Values estimated by a neural network for real and hypothetical materials.

Formula	Space group	Functional	Interband part of Im ε(ω) at a photon energy of 3 eV
Ga9Al2Dy3	Immm, #71	ML-r²SCAN	21
BiAg2HfSeS2	C222_1, #20	ML-r²SCAN	9
La2Mn2Ga	Immm	ML-r²SCAN	11
La3Rh9Zn2	Immm	ML-r²SCAN	16
ZnAu2Ga3	C2/m	ML-r²SCAN	12
Sn6Sb4Pd15Au5	Cm, #8	ML-r²SCAN	10
Zn5MgSc6	Immm, #71	ML-r²SCAN	11
BaPt2As2	P21/m	ML-r²SCAN	8
Sc2Ni4Al3	Cmce	ML-r²SCAN	12
RhNiZn2Al2La8Sr8	P-1, #2	ML-r²SCAN	7.1
Zn3Ga12Cu2TeIr6	Pmmm, #47	ML-r²SCAN	14
AlRu3Si2	Cmmm, #65	ML-r²SCAN	14
Mg17Si12	I-43m	ML-r²SCAN	23
Rh3Ir3Ag4Al5La	P1, #1	ML-r²SCAN	12
AlOs3Tc4	Pmm2, #25	ML-r²SCAN	31
YTi2Zr	P4/mmm	ML-r²SCAN	14
Y12Sn5Te6As4C3	I-4m2	ML-r²SCAN	12
Pd7Pr3As4	C2/m, #12	ML-r²SCAN	13
NiRh2	P-3m1, #164	ML-r²SCAN	15
RhScSr	Pnma, #62	ML-r²SCAN	12
FeRh3Sb2	Pmc2_1, #26	ML-r²SCAN	15
NiLaGeSi	Cmcm, #63	ML-r²SCAN	13
In3Au2Ag4	P-1, #2	ML-r²SCAN	7.1
Ag3SiS4	I-42m	ML-r²SCAN	0.69